ML-r²SCAN+rVV10 predicts that (ZrO2)0.593(Al2O3)0.191(HfO2)0.173(Nb2O5)0.043 glass (remark: a learned potential made the glass) has a bond length averaged over all bonds of 2.043 Å. ML-DFT-r2SCAN gives amorphous Ni33Au53P14 (remark: a learned potential made the glass) a bond length averaged over all bonds of 2.678 Å. ML-r²SCAN+rVV10 predicts that P31Te31Se38 glass (at.%) (remark: a learned potential made the glass) has a bond length averaged over all bonds of 2.446 Å. ML-r²SCAN+rVV10 predicts that (Al2O3)0.276(ZnO)0.507(P2O5)0.216 glass (remark: a learned potential made the glass) has a bond length averaged over all bonds of 1.795 Å. ML-r²SCAN+rVV10 gives amorphous Ge34Sn30Se36 (remark: a learned potential made the glass) a bond length averaged over all bonds of 2.627 Å. ML-DFT-r2SCAN gives amorphous Ni51Cu28Co21 (remark: a learned potential made the glass) a bond length averaged over all bonds of 2.489 Å. ML-r²SCAN+rVV10 gives amorphous Si72Zr15Mg13 oxynitride with 53% N (remark: a learned potential made the glass) a bond length averaged over all bonds of 1.850 Å. ML-r²SCAN+rVV10 predicts that amorphous Ge58Te7Se13S22 (remark: a learned potential made the glass) has a bond length averaged over all bonds of 2.457 Å. ML-r²SCAN+rVV10 predicts that (Ta2O5)0.74(Nb2O5)0.26 glass (remark: a learned potential made the glass) has a bond length averaged over all bonds of 1.956 Å. ML-DFT-r2SCAN predicts that glassy Cu76Hf24 (at.%) (remark: a learned potential made the glass) has a bond length averaged over all bonds of 2.683 Å. ML-r²SCAN+rVV10 predicts that amorphous As27Ge22S51 (remark: a learned potential made the glass) has a bond length averaged over all bonds of 2.308 Å. ML-r²SCAN+rVV10 predicts that amorphous Al54Si41La5 oxynitride with 18% N (remark: a learned potential made the glass) has a bond length averaged over all bonds of 1.823 Å.